crystal, space group, theory, remark, result
intermetallic La5Mg4, "I4/mmm, No. 139", ML-r2SCAN, -, plasma frequency 2.4 eV
gadolinium scandium oxide GdScO3, "Cm, No. 8", ML-r2SCAN, -, electron effective mass m* 3 m_e
hexagonal Co(10-10)/SnO(001) interface, -, ML-r2SCAN+rVV10 with HSE06 band edges, this method failed a lab check, n-type Schottky barrier height -0.1 eV
Au(111)–ML MoSSe (S side down) interface, -, ML-r2SCAN+rVV10 with HSE06 band edges, this method failed a lab check, n-type Schottky barrier height 0.4 eV